Neural-network predictions for real and hypothetical materials (not first-principles results)

Q: What does ML-r²SCAN give for Ba2InGe2 (C2/m)?
A: The resistivity times mean free path along worst axis is 89 ×10⁻¹⁶ Ω m².

Task: estimate the ML-r²SCAN result for La₃AuGe₃ (Imm2).
Answer: resistivity times mean free path along worst axis 91 ×10⁻¹⁶ Ω m²

Task: estimate the ML-r²SCAN result for Y₂Fe₃Si₅ (Ibam).
Answer: resistivity times mean free path along worst axis 79 ×10⁻¹⁶ Ω m²

Q: What does ML-r²SCAN give for LaTi₅C₆ (C2/m)?
A: The resistivity times mean free path along worst axis is 21 ×10⁻¹⁶ Ω m².

Task: estimate the ML-r²SCAN result for SrLa₂B (R3̄m).
Answer: resistivity times mean free path along worst axis 46 ×10⁻¹⁶ Ω m²

Q: What does ML-r²SCAN give for La3YAu2 (P4/mmm)?
A: The resistivity times mean free path along worst axis is 31 ×10⁻¹⁶ Ω m².

Task: estimate the ML-r²SCAN result for RuPd5Al4 (P4/mmm).
Answer: resistivity times mean free path along worst axis 21 ×10⁻¹⁶ Ω m²

Task: estimate the ML-r2SCAN+rVV10 result for Th₂SnMg (Cmcm).
Answer: resistivity times mean free path along worst axis 46 ×10⁻¹⁶ Ω m²

Q: What does ML-r²SCAN give for Zn9GaNi2PdPt (P21/m)?
A: The resistivity times mean free path along worst axis is 18 ×10⁻¹⁶ Ω m².

Task: estimate the ML-r²SCAN result for YTm₂Fe₁₅Co₂Rh (I4/mmm).
Answer: resistivity times mean free path along worst axis 21 ×10⁻¹⁶ Ω m²

Q: What does ML-r²SCAN give for Zr2Rh5Ir (Pbam)?
A: The resistivity times mean free path along worst axis is 10 ×10⁻¹⁶ Ω m².

Q: What does ML-r²SCAN give for Ba₃Cu₄Co₂ (P6₃/mmc)?
A: The resistivity times mean free path along worst axis is 60 ×10⁻¹⁶ Ω m².

Task: estimate the ML-r2SCAN+rVV10 result for Y₁₆SiGe₃Bi₄N₄ (Cmcm).
Answer: resistivity times mean free path along worst axis 56 ×10⁻¹⁶ Ω m²

Q: What does ML-r²SCAN give for Nb₄AgSi (Cccm)?
A: The resistivity times mean free path along worst axis is 23 ×10⁻¹⁶ Ω m².

Q: What does ML-r²SCAN give for Mg₃Al₂Ga₃ (Cmcm)?
A: The resistivity times mean free path along worst axis is 23 ×10⁻¹⁶ Ω m².

Q: What does ML-r²SCAN give for ZnTiCo₂ (P4/mmm)?
A: The resistivity times mean free path along worst axis is 49 ×10⁻¹⁶ Ω m².